crystal  functional  remark  result
GaAs0.3125P0.5625Sb0.125/InGaAs (In content 25%) heterostructure, strained to CdSe (001)  ML-HSE06 + spin-orbit coupling  this method failed a lab check  CBO (In0.25Ga0.75As − GaAs0.3125P0.5625Sb0.125) -0.34 eV
MgZnO (Mg content 18.75%)/InAlN (In content 18.75%) heterostructure, strained to GaN (0001)  ML-HSE06 + spin-orbit coupling  this method failed a lab check  CBO (In0.1875Al0.8125N − Mg0.1875Zn0.8125O) 0.43 eV
InAlAs (In content 68.75%)/Al0.6875Ga0.3125As0.1875Sb0.8125 heterostructure, strained to InP (001)  ML-HSE06 + spin-orbit coupling  this method failed a lab check  CBO (Al0.6875Ga0.3125As0.1875Sb0.8125 − In0.6875Al0.3125As) 0.70 eV
Al0.1875Ga0.8125As/In0.3125Al0.6875As on AlP0.4375Sb0.5625(001)  ML-HSE06 + spin-orbit coupling  this method failed a lab check  CBO (In0.3125Al0.6875As − Al0.1875Ga0.8125As) 0.40 eV
Al0.125Ga0.875As/GaAs on ZnS0.3125Se0.6875(001)  ML-HSE06 + spin-orbit coupling  this method failed a lab check  CBO (GaAs − Al0.125Ga0.875As) -0.06 eV
InGaAs (In content 62.5%)/InAsSb (Sb content 25%) heterostructure, strained to GaSb (001)  ML-HSE06 + spin-orbit coupling  this method failed a lab check  CBO (InAs0.75Sb0.25 − In0.625Ga0.375As) 0.04 eV
Al0.9375Ga0.0625As0.1875Sb0.8125/GaAs0.0625Sb0.9375 on InAs(001)  ML-HSE06 + spin-orbit coupling  this method failed a lab check  CBO (GaAs0.0625Sb0.9375 − Al0.9375Ga0.0625As0.1875Sb0.8125) -0.41 eV
Hg0.5Zn0.5S0.3125Te0.6875/In0.8125Al0.1875As0.875P0.125 heterostructure, strained to ZnTe (001)  ML-HSE06 + spin-orbit coupling  this method failed a lab check  CBO (In0.8125Al0.1875As0.875P0.125 − Hg0.5Zn0.5S0.3125Te0.6875) -0.03 eV
Al0.5Ga0.5As0.625Sb0.375/In0.25Al0.75As0.8125Sb0.1875 heterostructure, strained to AlAs0.4375P0.5625 (001)  ML-HSE06 + spin-orbit coupling  this method failed a lab check  CBO (In0.25Al0.75As0.8125Sb0.1875 − Al0.5Ga0.5As0.625Sb0.375) -0.22 eV
MgSSe (Se content 68.75%)/CdSe heterostructure, strained to ZnTe (001)  ML-HSE06 + spin-orbit coupling  this method failed a lab check  CBO (CdSe − MgS0.3125Se0.6875) -1.32 eV
AlGaSb (Al content 18.75%)/GaAsSb (Sb content 25%) heterostructure, strained to InAs (001)  ML-HSE06 + spin-orbit coupling  this method failed a lab check  CBO (GaAs0.75Sb0.25 − Al0.1875Ga0.8125Sb) -0.77 eV
In0.1875Al0.3125Ga0.5As/In0.75Ga0.25P on GaAs(110)  ML-HSE06 + spin-orbit coupling  this method failed a lab check  CBO (In0.75Ga0.25P − In0.1875Al0.3125Ga0.5As) -0.17 eV
InGaAs (In content 31.25%)/Al0.5625Ga0.4375As0.5Sb0.5 heterostructure, strained to GaAs (001)  ML-HSE06 + spin-orbit coupling  this method failed a lab check  CBO (Al0.5625Ga0.4375As0.5Sb0.5 − In0.3125Ga0.6875As) 0.53 eV
AlGaAs (Al content 56.25%)/Zn0.4375Cd0.3125Mg0.25Se0.5625Te0.4375 heterostructure, strained to InP (001)  ML-HSE06 + spin-orbit coupling  this method failed a lab check  CBO (Zn0.4375Cd0.3125Mg0.25Se0.5625Te0.4375 − Al0.5625Ga0.4375As) -0.15 eV
CdSe/Zn0.5625Cd0.4375Te on AlAs0.3125Sb0.6875(110)  ML-HSE06 + spin-orbit coupling  this method failed a lab check  CBO (Zn0.5625Cd0.4375Te − CdSe) 1.14 eV
AlAs0.4375P0.5625/In0.5625Al0.4375As on InP(110)  ML-HSE06 + spin-orbit coupling  this method failed a lab check  CBO (In0.5625Al0.4375As − AlAs0.4375P0.5625) 0.04 eV